# Properties predicted by machine learning for materials that may not exist

Task: estimate the ML-r2SCAN+rVV10 result for a-Ba10Sb45Te45 (at.%) (remark: a learned potential made the glass).
Answer: mean coordination number 3.1

Q: What does ML-r2SCAN+U give for V3ClF7 (P42/mmc)?
A: The FM stabilisation energy against the most favourable competing order is -1 meV per magnetic atom.

Task: estimate the ML-r²SCAN result for InSbO4 (I41/amd, tetragonal) (300 K).
Answer: lattice part of the thermal conductivity along c 6.5 W/m-K

Q: What does ML-r²SCAN give for Mn13Co13Ni3Ir3 (Amm2, orthorhombic)?
A: The plasma frequency along the direction where it is highest is 3.27 eV.

Task: estimate the ML-r2SCAN+rVV10 result for C16H16NOP (P21, monoclinic).
Answer: mh* (DOS) 9.3 m_e

Task: estimate the ML-r2SCAN+rVV10 result for InSc3Te6 (R-3, rhombohedral).
Answer: band gap pressure coefficient -49 meV/GPa

Q: What does ML-r²SCAN give for Ba4ZrAu (P4/mmm, tetragonal)?
A: The mean sound speed is 1.47 km s⁻¹.

Q: What does ML-r2SCAN shifted to the HSE06 gap give for Ca2NbNpO8 (P2/m, monoclinic)?
A: The photon energy hν at the 10 per micron onset of direct absorption is 2.97 eV.

Task: estimate the ML-r2SCAN+rVV10 shifted to the HSE06 gap result for C9H11ClN2O (P-1).
Answer: predicted onset energy in excess of the band gap Eg 0.063 eV

Q: What does ML-r²SCAN give for Sr2ZrTiO6 (P4mm, tetragonal)?
A: The effective e33 along the optimum direction is 3.12 C/m².

Task: estimate the ML-r²SCAN result for NiGaO(BO3) (Pnma, orthorhombic).
Answer: C11 312 GPa

Task: estimate the ML-r²SCAN result for Ta2RhPd (P-1, triclinic).
Answer: average imaginary part of the interband relative permittivity (800–2500 nm) 43.6